Estimated by a model fitted to DFT

4H-SiC (P63mc), Se_Si substitution next to a vacancy on the Si site by ML-predicted HSE06 -> binding energy (attraction positive) for Se_Si(0) + v_Si(-1) → Se_Si–v_Si(-1) 2.38 eV
wurtzite ZnO (P63mc), Re on Zn's site next to Sn on Zn's site by ML-estimated HSE06 -> fixed-charge binding energy (q = +3) -0.82 eV
zinc-blende SiGe (F-43m), substitutional Cr on the Si sublattice next to P substituting for Ge, an ordered alloy by estimated HSE06 -> stabilization energy of the pair in Cr_Si(0) + P_Ge(+1) → Cr_Si–P_Ge(+1) 0.4 eV
α-Al2O3, Zr on the Al sublattice in the first coordination shell of substitutional Sn on the Al site by ML-estimated HSE06 -> equilibrium binding energy at the conduction band's bottom 1.04 eV